Output of a DFT surrogate for possibly hypothetical materials:

ML-r²SCAN predicts that the (110) surface of AgAlSi2N4 [I-4] has an E_vac − E_VBM of 5.46 eV.

ML-r²SCAN with HSE06 band edges gives a Se interstitial (Seᵢ) in CaAl₂Se₄ [Fddd] (in the growth that favours it most) (remark: further charges may be stable) an E_form (EF at midgap) of 0.93 eV.

ML-HSE06 predicts that the (110) surface of chalcopyrite MgSnP₂ (from the bulk band edges) has an E_vac − E_VBM of 5.83 eV.

ML-r²SCAN+rVV10 gives a stack of two TaRuSe₄ monolayers (remark: this method failed a lab check) a W_sep of 0.360 J m-2.